Estimates for ideal, clean interfaces

Within ML-predicted r2SCAN+rVV10, Fd-3m LuRh2(100) on Pbam Ru5Si3(010) is found to have a work of separation per unit area of 4.44 J/m². Within ML-predicted r2SCAN+rVV10, MgCu2-type HfMo$_{2}$(100) with a MgCu2-type YPt$_{2}$(110) overlayer is found to have a work of separation per unit area of 4.35 J/m². orthorhombic NiGe(001) with a hexagonal YSi$_{2}$(10-10) overlayer was studied in ML-predicted r2SCAN+rVV10, where its work of separation per unit area equals 2.37 J/m². Pn-3m Cu2O(110) on I-42d CdSnAs2(110) was studied in ML-predicted r2SCAN+rVV10, where its work of separation per unit area equals 1.25 J/m². Pm-3m RuAl(110) on Fd-3m ZrW2(110) was studied in ML-predicted r2SCAN+rVV10, where its work of separation per unit area equals 4.92 J/m². Within ML-predicted r2SCAN+rVV10, Fm-3m Pd(100) on Fd-3m ZnRh2O4(100) (remark: this method failed a lab check: work of separation) is found to have a work of separation per unit area of 2.14 J/m². Within ML-predicted r2SCAN+rVV10, cubic Mg$_{3}$NF$_{3}$(100) with a cubic BaZrO$_{3}$(100) overlayer is found to have a work of separation per unit area of 2.68 J/m². Within ML-predicted r2SCAN+rVV10, cubic TaC(100) with a face-centered cubic Rh(110) overlayer is found to have a work of separation per unit area of 3.51 J/m². Within ML-predicted r2SCAN+rVV10, Cmcm ZrSi2(001) on C2/m TaSb2(10-1) is found to have a work of separation per unit area of 1.18 J/m². Within ML-predicted r2SCAN+rVV10, Pm-3n Cr3Si(110) on I-42d AgAlTe2(110) (remark: this method failed a lab check: work of separation) is found to have a work of separation per unit area of 3.03 J/m². tetragonal AgGaSe$_{2}$(101) with a hexagonal Ru(0001) overlayer was studied in ML-predicted r2SCAN+rVV10 (remark: this method failed a lab check: work of separation), where its work of separation per unit area equals 2.03 J/m². Al(001) deposited on CoSi$_{2}$(110) (fluorite structure) was studied in ML-predicted r2SCAN+rVV10 (remark: this method has passed no lab check, and failed one on pairs that react), where its interface separation energy equals 2.72 J/m². Within ML-predicted r2SCAN+rVV10, Al(001) deposited on Ca-terminated CaTiO$_{3}$(010) (orthorhombic perovskite structure) (remark: this method failed a lab check: a work of adhesion's change between two substrates) is found to have an interface separation energy of 1.07 J/m². tetragonal Bi$_{2}$OS$_{2}$(001) with a tetragonal Mo$_{2}$B(211) overlayer was studied in ML-predicted r2SCAN+rVV10 (remark: this method failed a lab check: work of separation), where its work of separation per unit area equals 2.32 J/m². Pmmn Ag3Sn(001) on Pm-3m SrTiO3(100) was studied in ML-predicted r2SCAN+rVV10 (remark: this method failed a lab check: work of separation), where its work of separation per unit area equals 0.75 J/m². Within ML-predicted r2SCAN+rVV10, Cu$_{3}$Au(111) deposited on Nb$_{2}$C(0001) (anti-CdI2 structure) (remark: this method has passed no lab check, and failed one on pairs that react) is found to have an interface separation energy of 4.07 J/m². Within ML-predicted r2SCAN+rVV10, tetragonal MgF$_{2}$(100) with an orthorhombic Ni$_{2}$Si(100) overlayer (remark: this method failed a lab check: work of separation) is found to have a work of separation per unit area of 0.46 J/m². Within ML-predicted r2SCAN+rVV10, Pm-3m PdCu3(100) on Pmc21 AlGaN2(100) [wurtzite (11-20)] (remark: this method failed a lab check: work of separation) is found to have a work of separation per unit area of 2.09 J/m². Within ML-predicted r2SCAN+rVV10, zircon-type ThSiO$_{4}$(110) with a cubic SnTe(100) overlayer is found to have a work of separation per unit area of 0.56 J/m². R-3m Ti8C5(01-12) on Fm-3m Na2Te(111) was studied in ML-predicted r2SCAN+rVV10 (remark: this method failed a lab check: work of separation), where its work of separation per unit area equals 0.59 J/m². Within ML-predicted r2SCAN+rVV10, trigonal Nd$_{2}$O$_{2}$S(0001) with an orthorhombic IrSi(011) overlayer (remark: this method failed a lab check: work of separation) is found to have a work of separation per unit area of 1.56 J/m². Within ML-predicted r2SCAN+rVV10, tetragonal AgTaF$_{6}$(001) with a rhombohedral Al$_{2}$O$_{3}$(01-12) overlayer is found to have a work of separation per unit area of 1.31 J/m². orthorhombic Ni$_{3}$B(011) with a tetragonal Hf$_{3}$Te$_{2}$(001) overlayer was studied in ML-predicted r2SCAN+rVV10, where its work of separation per unit area equals 1.43 J/m². cubic perovskite RbGeI$_{3}$(100) with a P-AuBr(001) overlayer was studied in ML-predicted r2SCAN+rVV10, where its work of separation per unit area equals 0.15 J/m². Within ML-predicted r2SCAN+rVV10, hexagonal ZnO(10-10) with a β-Co(110) overlayer (remark: this method failed a lab check: work of separation) is found to have a work of separation per unit area of 1.68 J/m². cubic SrSe(100) with a hexagonal BN(0001) overlayer was studied in ML-predicted r2SCAN+rVV10, where its work of separation per unit area equals 0.31 J/m². orthorhombic V$_{3}$B$_{4}$(110) with a cubic MgPd(111) overlayer was studied in ML-predicted r2SCAN+rVV10, where its work of separation per unit area equals 3.06 J/m². Within ML-predicted r2SCAN+rVV10, corundum-type Mg$_{4}$Nb$_{2}$O$_{9}$(0001) with a hexagonal NiSb(0001) overlayer (remark: this method failed a lab check: work of separation) is found to have a work of separation per unit area of 1.09 J/m². Cu$_{3}$Au(111) deposited on SnO$_{2}$(100) (rutile structure) was studied in ML-predicted r2SCAN+rVV10 (remark: this method failed a lab check: a work of adhesion's change between two substrates), where its interface separation energy equals 1.27 J/m². Within ML-predicted r2SCAN+rVV10, hexagonal close-packed Os(10-10) with a tetragonal Zr$_{2}$Si(211) overlayer is found to have a work of separation per unit area of 5.3 J/m². Within ML-predicted r2SCAN+rVV10, orthorhombic perovskite BaPbO$_{3}$(001) with a tetragonal Tb$_{2}$O$_{2}$Te(103) overlayer is found to have a work of separation per unit area of 1.74 J/m². Within ML-predicted r2SCAN+rVV10, monoclinic As$_{2}$Te$_{3}$(001) with a tetragonal Mo$_{2}$B(001) overlayer (remark: this method failed a lab check: work of separation) is found to have a work of separation per unit area of 3.36 J/m².